monoclinic C2Cs2O6Pt (space group C2/m) by ML-r²SCAN => compression modulus 27.9 GPa
hexagonal CuPt (space group P-6m2) by ML-PBEsol => compression modulus 233 GPa
ErCrInSeS3 (space group P-1) by ML-r²SCAN => compression modulus 47.2 GPa
monoclinic BaCaO6W (space group C2) by ML-r2SCAN+U => compression modulus 76 GPa
tetragonal EuGe2Ir2 (space group I4/mmm) by ML-r²SCAN => compression modulus 126 GPa
orthorhombic AuCrCuO5 (space group Pna21) by ML-r2SCAN+U => compression modulus 44.7 GPa
orthorhombic Ca6In2Ni3Pt2Sc3 (space group Pmm2) by ML-r²SCAN => compression modulus 51.3 GPa
Ho5TiZn4 (space group P4/mmm) by ML-r²SCAN => compression modulus 65 GPa
La4RuPd2 (space group C2/m) by ML-r²SCAN => compression modulus 48.6 GPa
SrMgNi2Co2 (space group P-3m1) by ML-r²SCAN => compression modulus 83 GPa
triclinic Al2Ga2O12Si3 (space group P-1) by ML-r²SCAN => compression modulus 176 GPa
orthorhombic ordered Ba0.5Ca0.5Ga (space group Cmcm) by ML-r²SCAN => compression modulus 29.1 GPa
monoclinic Co2HfSi2Ta (space group P21/m) by ML-r2SCAN+rVV10 => compression modulus 217 GPa
tetragonal Ru4Zn5Zr (space group P4/mmm) by ML-r²SCAN => compression modulus 170 GPa
Sc2Ge2PtF13 (space group P1) by ML-r2SCAN+rVV10 => compression modulus 22.9 GPa
triclinic Ta9Te8 (space group P1) by ML-r²SCAN => compression modulus 53 GPa
Ca2Ir2In3Ge (space group Cm) by ML-r²SCAN => compression modulus 77 GPa
hexagonal Ir2La3RhSn3 (space group P-62m) by ML-r²SCAN => compression modulus 108 GPa
Pt7Al (space group I4/mmm) by ML-r²SCAN => compression modulus 259 GPa
orthorhombic AuBa2P (space group Pmc21) by ML-r2SCAN+rVV10 => compression modulus 39.0 GPa
orthorhombic BaIrNiSn8Sr5 (space group Pmm2) by ML-r²SCAN => compression modulus 43.0 GPa
orthorhombic Cd2CuGa2Ir (space group Amm2) by ML-r2SCAN+rVV10 => compression modulus 122 GPa
orthorhombic BiNaPbSe3 (space group Imm2) by ML-r2SCAN+rVV10 => compression modulus 43.8 GPa
Ti4RuZn (space group F-43m) by ML-r2SCAN+rVV10 => compression modulus 148 GPa
orthorhombic Ba3Bi4RhSc (space group I212121) by ML-r²SCAN => compression modulus 33.2 GPa
monoclinic CrCs2SSe2 (space group C2/c) by ML-r2SCAN+rVV10 => compression modulus 19.0 GPa
monoclinic GeSSe (space group Cc) by ML-r²SCAN => compression modulus 16.4 GPa
tetragonal AlCa2Y5 (space group I4/mcm) by ML-r²SCAN => compression modulus 35.2 GPa
orthorhombic AlMn2PbRh4 (space group Pmmn) by ML-r²SCAN => compression modulus 176 GPa
monoclinic N2O6Sn (space group P21/m) by ML-r²SCAN => compression modulus 18.5 GPa
trigonal As3Sc2Y (space group P-3m1) by ML-r²SCAN => compression modulus 88 GPa
monoclinic F3Na2O2Os (space group Pm) by ML-r²SCAN => compression modulus 62 GPa